Estimated by a model fitted to DFT

compound	space group	case	functional	remark	result
monoclinic HfO2	-	Li_Hf-Sn_Hf pair	estimated HSE06	shallow levels aren't counted	transition level above valence band (0/-1) 1.1 eV
BN	F-43m	single Cl atom replacing N adjacent to Y at a site normally held by B	ML-HSE06	-	binding energy in the neutral charge state 1.1 eV
bixbyite In2O3	Ia-3	W on In's site next to a vacancy of O	surrogate HSE06	-	pair binding energy at total charge +3 -0.16 eV
wurtzite GaN	P63mc	Se replacing a N atom paired with a Ga atom at an interstitial site	ML-estimated HSE06	shallow levels aren't counted	transition level above valence band (+4/+2) 1.5 eV
α-Al2O3	-	nearest-neighbor pair of a Ni_i interstitial and a Be atom occupying an Al site	ML-HSE06	-	binding energy for all-neutral constituents 4.37 eV
low quartz (SiO2)	-	Fe in place of one Si atom paired with an extra, interstitial Cu atom	estimated HSE06	shallow levels aren't counted	transition level for +1/0 relative to the VBM 2.66 eV
Hf0.5Zr0.5O2 in hafnia's polar orthorhombic form, with Hf and Zr in alternate (001) planes	-	tantalum atom occupying a zirconium site beside lanthanum on the hafnium site	ML-estimated HSE06	-	binding energy of the pair in charge state +2 0 eV
4H-SiC	-	S occupying one C site immediately neighbouring Bi at a site normally held by Si	ML-HSE06	shallow levels aren't counted	energy of the 0/-1 transition above the valence band top 3.07 eV
monoclinic ZrO2	-	first-neighbour pair formed by Fe at an interstitial site and Ta substituting for Zr	ML-predicted HSE06	-	neutral binding energy 0.26 eV
rhombohedral LaAlO3	R-3c	Ti on Al's site next to interstitial F	ML-estimated HSE06	-	binding energy (positive if they attract) (Fermi level at the conduction band's bottom) 0.35 eV
silicon	-	defect pair of Pt at a substitutional site and a vanadium interstitial	estimated HSE06 hybrid DFT	shallow levels aren't counted	transition level above valence band (0/-1) 0.9 eV
ZB InP	-	Cl_P-Sc_In pair	ML-estimated HSE06	-	E_B (neutral) 0.32 eV
zircon-type HfSiO4	-	1NN complex of a single B atom replacing Si with Mg substituting for Hf	surrogate HSE06	shallow levels aren't counted	ε(0/-1) referenced to the valence band edge 1.02 eV
beta-Ga2O3	C2/m	Zr on the Ga sublattice directly beside a single Mo atom replacing Ga	ML-estimated HSE06	-	Fermi-level-dependent binding energy at the conduction band's bottom 0.08 eV
InGaZnO4	P2/m	Hf on In's site next to interstitial vanadium (V, which isn't a vacancy), an ordered alloy	ML-predicted HSE06	-	binding energy (positive if they attract) (Hf_In(+1) + vanadium_i(+1) → Hf_In–vanadium_i(+2)) -0.16 eV
rutile SnO2	P42/mnm	Al-on-Sn substitution next to a single P atom replacing Sn	estimated HSE06	-	binding energy of the neutral pair 2.64 eV
SiGe, ordered as zinc blende (the real alloy is random)	-	W substituting for Ge in the first coordination shell of Mn occupying one Ge site	surrogate HSE06	-	binding energy for Mn_Ge(-1) + W_Ge(0) → Mn_Ge–W_Ge(-1) 0.35 eV
zinc-blende ZnS	F-43m	defect pair of vanadium in an interstitial position and tantalum at the zinc position	ML-HSE06	shallow levels aren't counted	transition level above valence band (+1/0) 2.41 eV
β-Si3N4	P63/m	nearest-neighbour pair of P on the N sublattice and the N vacancy	ML-estimated HSE06	shallow levels aren't counted	transition level above valence band (+3/+1) 0.5 eV
rutile (TiO2)	-	single Mg atom replacing Ti adjacent to one Sn atom in place of a host Ti atom	ML-estimated HSE06	-	neutral complex dissociation energy 0.07 eV
zinc-blende GaAs	-	interstitial Cl atom in the first coordination shell of C substituting for Ga	ML-estimated HSE06	-	neutral-state association energy 1.74 eV
wurtzite AlN	P63mc	As_Al-N_i pair	ML-estimated HSE06	-	complex binding energy for total charge -3 1.39 eV
diamond	-	Cu on the C sublattice in the first coordination shell of substitutional Be on the C site	ML-estimated HSE06	shallow levels aren't counted	0/-1 level, VBM-referenced 2.49 eV